Learned estimates of DFT results for materials that may not exist

When Cs6SrCaSn2Bi10 in F-43m is calculated with ML-r2SCAN+rVV10, the compression modulus is 18.4 GPa. When a (010)-oriented BaSn2O3 surface in Pcca (from the bulk band edges) is calculated with ML-r2SCAN+rVV10, the valence band maximum below the vacuum level is 4.85 eV.